Surrogate-model predictions

ML-predicted r2SCAN+rVV10 gives Ga2AsP (112) (P-4m2) [zincblende (110)]/Pr2O3 (110) (Ia-3) an ideal work of separation of 1.53 J/m2. ML-predicted r2SCAN+rVV10 gives Ni3Ge (100) (Pm-3m)/CaAgP (10-10) (P-62m) (remark: this method failed a lab check: work of separation) an ideal work of separation of 3.43 J/m2.